Approximate values from a learned model (not first-principles results):

When Ni_Be in MgBeSe2 (space group I-42d) (optimal growth conditions for forming the defect) is calculated with ML-r2SCAN with HSE06 band edges (remark: further charges may be stable), the formation energy for EF in the middle of the band gap is 0.6 eV.